A fitted model's guesses for materials that may not exist.

tetragonal ZrTaN [#129] by ML-DFT (PBEsol) => energy of formation -1.27 eV/atom
orthorhombic Li2MgFeO4 [#31], (010) surface by ML-r2SCAN+U => ionization energy 5.40 eV
film of copper(110) on Mg3NF3(100) by ML-r2SCAN+rVV10 with HSE06 band edges (remark: this method failed a lab check) => electron barrier 2.31 eV
monoclinic Ta3Ti7 [#4], (001) surface by ML-r2SCAN meta-GGA => work function 3.90 eV
rhombohedral Sr3La3SmRhO12 [#167] by ML-HSE06 hybrid DFT => electronic permittivity 5.17
trigonal ordered Y2Zr0.5Ti0.5 [#164] by ML-r2SCAN+rVV10 => predicted band gap 0.00 eV
monoclinic SrGaPaO5 [#15], V_{O}, at the chemical potential limit most favorable to the defect by ML-r2SCAN with HSE06 band edges (remark: further charges may be stable) => formation energy with Fermi level in mid gap 0.85 eV
monoclinic MgPd2O5 [#15] by ML-r2SCANh => energy of formation -1.09 eV/atom
RbLaTiS4 [P21/m] by ML-r2SCAN+rVV10 => predicted band gap 2.41 eV
Pd14CuIn [I4/mcm] by ML-r2SCAN meta-GGA => predicted band gap 0.00 eV
orthorhombic TiSnO4 [#51], (103) surface by ML-r2SCAN meta-GGA => ionization energy 7.64 eV
actinium dihydride (110) on an InGaP2(100) [zincblende (110)] substrate by ML-r2SCAN+rVV10 (remark: this method failed a lab check) => work of separation 1.71 J/m²
aluminum antimonide (110)/Ag2BaSnSe4(001) interface by ML-r2SCAN+rVV10 with HSE06 band edges => valence offset (film less substrate) -0.23 eV
amorphous Fe62Al31W7 alloy by ML-r2SCAN meta-GGA (remark: a learned potential made the glass; the modulus is about 15% above a fully relaxed glass's) => Young's modulus 144 GPa
cubic Ba4ScNb3O12 [#229] by ML-r2SCAN, from the Fermi surface => mean plasma frequency 2.81 eV
monoclinic Sc9V24GaPd2W3 [#10] by ML-r2SCAN meta-GGA => bulk modulus 121 GPa
orthorhombic KSH [#36], (130) surface, from the bulk band edges by ML-HSE06 hybrid DFT => ionization energy 5.04 eV
monoclinic CaZnSi2O6 [#15], Al_{Si} by ML-HSE06 hybrid DFT (remark: further charges may be stable) => transition level above valence band (0/-1) 1.14 eV
orthorhombic Ba2Mg3O5 [#47] by ML-r2SCAN meta-GGA (remark: without LO-TO splitting) => top optical phonon 610 cm-1
sodium fluoride (100)/tin telluride (100) interface by ML-r2SCAN+rVV10 with HSE06 band edges => valence offset (film less substrate) -4.80 eV
Cu3Ga on top of a-HfO2, with 4.5 interfacial O atoms per nm² by ML-r2SCAN meta-GGA (remark: a learned potential made the glass; this method failed a lab check) => effective work function 4.90 eV
trigonal Mn(HVO3)2 [#164] by ML-r2SCAN+rVV10 => mean electron mass 3.9 m_e
body-centered cubic Ta, Y at infinite dilution by ML-r2SCAN meta-GGA => heat of solution from its element 2.10 eV
NaAlS2 [I-42d] by ML-r2SCAN meta-GGA => electronic permittivity by r2SCAN 3.75
Tl2CdGeSe4 [I-42m], (001) surface by ML-r2SCAN meta-GGA => ionization energy 4.89 eV
Fm-3m ErSb(100) on Pa-3 MgSe2(100) by ML-r2SCAN+rVV10 with HSE06 band edges (remark: this method failed a lab check; 4f levels left out) => electron barrier 1.34 eV
KNb3S8 [P21/c] by ML-r2SCAN meta-GGA => mean lattice thermal conductivity with one isotope of each element at 300 K by the Boltzmann equation in r2SCAN 1.01 W/(m K)
film of copper disulfide (100) on bismuth sulfide (100) by ML-r2SCAN+rVV10 with HSE06 band edges (remark: this method failed a lab check) => electron barrier 0.54 eV
Pa-3 PdAs2(100) on Imma Zn2SnO4(001) [spinel (100)] by ML-r2SCAN+rVV10 with HSE06 band edges (remark: this method failed a lab check) => electron barrier 0.24 eV
SnSb6Te10 [R-3m], (0001) surface by ML-r2SCAN+rVV10 => surface energy 0.16 J/m2
rhombohedral Lu7Zr8N16 [#166] by ML-r2SCAN meta-GGA => shear modulus 145 GPa
amorphous Zr47Cu21Ni20Y12 alloy by ML-r2SCAN meta-GGA (remark: a learned potential made the glass) => formation energy -0.12 eV/atom